# Learned estimates of DFT results (not calculations)

Compound & Space group & System & Method & Remark & Result \\
\hline
Pu4Mn3HF22 & C2/m & - & ML-r²SCAN+U & - & predicted electronic band gap 0.84 eV \\
Ni(001) on a Ta2C(0001) substrate & - & - & ML-r²SCAN+rVV10 & this method failed a lab check & ideal work of separation 5.75 J m-2 \\
a-Fe72Zr14Co8Si6 & - & - & ML-r²SCAN & a learned potential made the glass & density 7.39 g/cm³ \\
a-Sc0.5Ti0.5O1.27N0.32/1L-MoSe2 & - & - & ML-r²SCAN with hybrid band edges & a learned potential made the glass; this method failed a lab check & CBO (Sc0.5Ti0.5O1.27N0.32 minus MoSe2) 0.85 eV \\
monoclinic Pb2ZrO5 & P21/m & - & ML-r²SCAN & - & clamped-ion dielectric permittivity ε(∞) 5.87 \\
orthorhombic Nb3Fe2Si3 & Cmcm & Nb_i diffusion, path: the easiest & ML-r²SCAN on a learned potential's paths & - & activation barrier for hopping 0.91 eV \\
Cu/a-ZrO2 gate stack & - & - & ML-r²SCAN & a learned potential made the glass; this method failed a lab check & gate electrode EWF 4.08 eV \\
orthorhombic K2NaInP2 & Ibam & (101) surface plane, from the bulk band edges & ML-r²SCAN+rVV10 & - & ionisation energy 3.40 eV \\
rhombohedral BaCaSe2 & R-3m & Ca and Ba on each other's sites, charge: 0 & ML-r²SCAN+rVV10 & - & antisite pair formation energy (nearby sites) 0.13 eV \\
non-crystalline SiO2-Al2O3 (molar ratio 91.3:8.7) & - & - & ML-r²SCAN+rVV10 & a learned potential made the glass & energy of formation from the elements -2.98 eV/atom \\
rhombohedral Ti2Fe2B16WC2 & R-3m & - & ML-GGA-PBEsol & - & intrinsic resistivity at 300 K 30.0 uOhm cm \\
amorphous Al55Si45 oxynitride with 13% N & - & - & an ML model of a learned potential & - & density 2.68 g/cm³ \\
orthorhombic Ca5In4Mo2O17 & Pna21 & - & ML-r²SCAN & - & modulus of rigidity (G) 65 GPa \\
CoAl(110) on a ZnGa2O4(001) substrate & - & - & ML-r²SCAN+rVV10 & this method failed a lab check & ideal work of separation 1.41 J m-2 \\
triclinic Rb5Li15I4O24 & P1 & - & ML-r²SCAN and HSE06 & - & clamped-ion dielectric permittivity ε(∞) 2.73 \\
Pd3Be/a-ZrO2 gate stack & - & - & ML-r²SCAN & a learned potential made the glass & unrelaxed W_sep 1.60 J m-2 \\